As3 Ni4 Se5 (R3, rhombohedral); ML-HSE06; estimated band gap: 0.0 eV
Ac8 Au6 La4 O3 (Fd-3m, cubic); ML-r2SCAN+rVV10; K_0: 63 GPa
In0.1875Ga0.8125As0.6875Sb0.3125/In0.6875Al0.3125As0.5P0.5 heterojunction, (110) orientation, at the in-plane lattice constant of Ge; ML-HSE06 with spin–orbit coupling (remark: this method failed a lab check); conduction band step from In0.1875Ga0.8125As0.6875Sb0.3125 to In0.6875Al0.3125As0.5P0.5: 0.1 eV
O22 Pr4 Si4 V5 (P-1, triclinic); ML-r2SCAN+U; electron effective mass: 4 m0